None of the values below was calculated or measured; each is a machine-learned estimate of what the named method would yield. Some random noise has been added.

Within ML-estimated r2SCAN, the segregation energy per atom (most stable interface position minus a position inside the semiconductor) for a single Ti interstitial placed at the Ta3Sn-on-Si(110) interface (remark: an idealized interface) comes to about -2.3 eV.
For one F atom in an interstitial position at the interface that Si(001) forms with Co (remark: an idealized interface), the best-site segregation energy at the ML-estimated r2SCAN level of theory is -1.7 eV.
Modelling YPb2 (relaxed from COD 1523371) on Si(001) with substitutional Bi on the Si site at the interface (remark: an idealized interface) with ML-estimated r2SCAN, one finds that the interface segregation energy (referenced to the dopant inside the semiconductor, negative if the best interface site attracts it) is about -1.6 eV.
The interfacial segregation energy obtained with ML-estimated r2SCAN for interstitial Li where Pd2As meets Si(001) (remark: an idealized interface) is -0.79 eV.
With the ML-estimated r2SCAN functional, the segregation energy (final minus initial energy as the dopant leaves the semiconductor interior for the best interface site) for the Cu interstitial at the interface of SiGe(001) with an overlayer of amorphous HfO1.22N0.52 (remark: an idealized interface; a learned potential made the glass) works out to -0.91 eV.
For a single Al atom replacing Si at the buried interface of amorphous Ta0.7La0.3O2.2-covered Si(001) (remark: an idealized interface; a learned potential made the glass), the segregation energy (best interface site versus semiconductor bulk, negative values favour pile-up) expected from ML-estimated r2SCAN is -1.1 eV.
When a single Te atom replacing Si at the ZrOs/Si(001) interface (remark: an idealized interface) is treated with ML-estimated r2SCAN, the minimum segregation energy (interface minus semiconductor interior, at the most favourable site) is -2.61 eV.
ML-estimated r2SCAN puts the interface segregation energy (lowest-energy interface site minus semiconductor bulk site) for an interface between La and SiGe(110) containing S on the Si sublattice (remark: an idealized interface) at -4.1 eV.
The ML-estimated r2SCAN result for the dopant segregation energy (best interface site relative to the semiconductor interior, negative if the interface is preferred) of substitutional Sb on the Si site at the interface that Si(001) forms with Eu (remark: an idealized interface) is -4.3 eV.
Estimated solute segregation energy (energy with the dopant at its preferred interface site less that with it in the semiconductor) for Na at an interstitial site at the interface of Ge(001) with an overlayer of ZrSi2 (remark: an idealized interface) (ML-estimated r2SCAN): about -1.5 eV.
The ML-estimated r2SCAN result for the best-site segregation energy of Mg on the Si sublattice at the interface between Zn and Si(001) (remark: an idealized interface) is -3.01 eV.
